Crystal & Symmetry & System & Method & Defect formation energy [eV] \\
\hline
CaGaNb & #129 & neutral Ga monovacancy (VGa), at the Ga-rich extreme & ML-r2SCAN & 2.34 \\
La & #194 & neutral vacancy (VLa), at the La-rich extreme & ML-r2SCAN & 1.45 \\
BaCu$_{4}$Ga$_{2}$ & #140 & neutral Ga monovacancy (VGa), at the Ga-rich extreme & ML-r2SCAN & 1.64 \\
Zr$_{8}$TaInCl$_{3}$O$_{4}$ & #87 & neutral Cl monovacancy (VCl), at the Cl-rich extreme & ML-r2SCAN & 3.15 \\
MgScRhO4 & R3m & neutral O vacancy, O-rich & ML-HSE06 & 3.77 \\
Ho$_{2}$RhIn$_{3}$ & #8 & neutral In monovacancy (VIn), at the In-rich extreme & ML-r2SCAN & 1.47 \\
FeSn$_{4}$Pt$_{4}$ & #139 & neutral Sn monovacancy (VSn), at the Sn-rich extreme & ML-r2SCAN & 1.18 \\
Sr$_{2}$PdZn$_{7}$ & #38 & neutral Zn monovacancy (VZn), at the Zn-rich extreme & ML-r2SCAN+rVV10 & 0.72 \\
CaAu$_{2}$P$_{2}$ & #164 & neutral Au monovacancy (VAu), at the Au-rich extreme & ML-r2SCAN & 0.54 \\
CuFe$_{2}$V$_{3}$O$_{12}$ & #2 & neutral Cu monovacancy ($\mathrm{v_{Cu}}$), at the Cu-rich extreme & ML-r2SCAN+U & 4.11 \\
Sc$_{4}$RuIn$_{3}$ & #123 & neutral Sc monovacancy (VSc), at the Sc-rich extreme & ML-r2SCAN & 1.47 \\
Ba3PaAlZn3O10 & P21/c & neutral O vacancy, O-rich & ML-r2SCAN & 4.71 \\
LiPd$_{6}$Pt & #225 & neutral Pd monovacancy (VPd), at the Pd-rich extreme & ML-r2SCAN & 1.08 \\
Li$_{2}$MgHf$_{2}$C$_{4}$ & #194 & neutral C monovacancy (VC), at the C-rich extreme & ML-r2SCAN & 1.36 \\
ZnSc$_{2}$TiO$_{6}$ & #146 & neutral O monovacancy (VO), at the O-rich extreme & ML-r2SCAN+U & 5.89 \\
BaPd$_{5}$Sn$_{2}$ & #71 & neutral Ba monovacancy (VBa), at the Ba-rich extreme & ML-r2SCAN & 3.75 \\
Sr$_{2}$Pd$_{3}$AlSi$_{4}$ & #115 & neutral Al monovacancy (VAl), at the Al-rich extreme & ML-r2SCAN & 1.83 \\
Ti$_{2}$VCr$_{2}$IrW$_{2}$ & #216 & neutral vanadium monovacancy ($\mathrm{v_{V}}$), at the V-rich extreme & ML-r2SCAN & 2.94 \\
Al$_{4}$SiO$_{8}$ & #12 & neutral Si monovacancy (VSi), at the Si-rich extreme & ML-r2SCAN & 14.64 \\
Li$_{8}$As$_{3}$PO$_{14}$ & #46 & neutral O monovacancy (VO), at the O-rich extreme & ML-r2SCAN & 2.38 \\
Ca$_{3}$TiMn$_{4}$O$_{12}$ & #6 & neutral O monovacancy (VO), at the O-rich extreme & ML-r2SCAN & 2.82 \\
LiCdIn & P4/nmm & neutral Li vacancy, Li-rich & ML-r2SCAN & 0.94 \\
Sc$_{4}$Mn$_{2}$Al$_{9}$Fe$_{4}$Co$_{2}$Pt$_{3}$ & #187 & neutral Mn monovacancy (VMn), at the Mn-rich extreme & ML-r2SCAN & 0.86 \\
Ni$_{2}$ScGeO$_{6}$ & #1 & neutral O monovacancy (VO), at the O-rich extreme & ML-r2SCAN & 2.99 \\
CsGeSe & P-1 & neutral Se vacancy, Se-rich & ML-r2SCAN & 2.21 \\
LuB$_{12}$ & #225 & neutral Lu monovacancy (VLu), at the Lu-rich extreme & ML-r2SCAN & 5.67 \\
AcGaO$_{3}$ & #167 & neutral O monovacancy (VO), at the O-rich extreme & ML-r2SCAN & 5.72 \\
Y$_{2}$NiAg & #123 & neutral Ni monovacancy (VNi), at the Ni-rich extreme & ML-r2SCAN & 0.99 \\
Ag$_{2}$TeO$_{4}$ & #60 & neutral O monovacancy (VO), at the O-rich extreme & ML-r2SCAN & 1.37 \\
Bi$_{2}$Sn$_{2}$Te$_{5}$ & #164 & neutral Te monovacancy (VTe), at the Te-rich extreme & ML-r2SCAN+rVV10 & 1.76 \\
Y3RhO6 & C2/m & neutral O vacancy, O-rich & ML-r2SCAN & 4.00 \\
NaH3As2O7 & C2/m & neutral O vacancy, O-rich & ML-HSE06 & 1.68 \\